Estimates from a network trained on simulations for possibly hypothetical materials

Calculations on Fm-3m LiI(110) on F-43m CdSe(110), fit 3 with ML-r2SCAN+rVV10 with HSE06 band edges yield a valence band offset (LiI relative to CdSe) of -0.49 eV.
Calculations on Ba4As2O (001) [I4/mmm] on a ZnAs2 (100) [P21/c] substrate with ML-r2SCAN+rVV10 with HSE06 band edges yield a valence band offset (Ba4As2O relative to ZnAs2) of -0.19 eV.
With ML-r2SCAN+rVV10 with HSE06 band edges, we obtain for SnO (001) [P4/nmm] on a TlI (010) [Cmcm] substrate a valence band offset (SnO relative to TlI) of 1.03 eV.
Calculations on ZnCr2O4 (100) [Fd-3m] on a LiAlGe (110) [F-43m] substrate, lattice match 2 with ML-r2SCAN+rVV10 with HSE06 band edges yield a valence band offset (ZnCr2O4 relative to LiAlGe) of -2.43 eV.
With ML-r2SCAN+rVV10 with HSE06 band edges, we obtain for TiO2 (112) [I41/amd] on a Sr3Th2O7 (100) [Cmc21] substrate, lattice match 2 a valence band offset (TiO2 relative to Sr3Th2O7) of -1.26 eV.
Calculations on CaWO4 (001) [I41/a] on a SrCaSn (001) [Pnma] substrate with ML-r2SCAN+rVV10 with HSE06 band edges yield a valence band offset (CaWO4 relative to SrCaSn) of -5.14 eV.
With ML-r2SCAN+rVV10 with HSE06 band edges, we obtain for SnF4 (001) [I4/mmm] on a Ba4Ta2O9 (10-10) [P63/m] substrate a valence band offset (SnF4 relative to Ba4Ta2O9) of -4.79 eV.
Calculations on Pbca HfO2(010) on R3m InSe(0001) with ML-r2SCAN+rVV10 with HSE06 band edges yield a valence band offset (HfO2 relative to InSe) of -2.63 eV.
With ML-r2SCAN+rVV10 with HSE06 band edges, we obtain for RhF3 (11-20) [R-3c] on an Al2O3 (01-12) [R-3c] substrate a valence band offset (RhF3 relative to Al2O3) of 0.88 eV.
With ML-r2SCAN+rVV10 with HSE06 band edges, we obtain for Li3P (0001) [P63/mmc] on a TiNiSn (110) [F-43m] substrate a valence band offset (Li3P relative to TiNiSn) of -0.79 eV.
With ML-r2SCAN+rVV10 with HSE06 band edges, we obtain for RbLaS2 (10-14) [R-3m] on a Cu2ZnSiS4 (010) [Pmn21] substrate a valence band offset (RbLaS2 relative to Cu2ZnSiS4) of -0.33 eV.
With ML-r2SCAN+rVV10 with HSE06 band edges, we obtain for I222 Ag2BaSnSe4(010) on Fm-3m LiCl(100) a valence band offset (Ag2BaSnSe4 relative to LiCl) of 2.99 eV.